# Approximate values from a learned model for real and hypothetical materials

* TlInS$_2$(0001) with a CsF(100) overlayer: ML-r2SCAN+rVV10 (remark: this method failed a lab check) work of separation 0.20 J/m²
* Immm Sr2PdO3(001) on P63mc GaN(11-20): ML-r2SCAN+rVV10 (remark: this method failed a lab check) work of separation 1.26 J/m²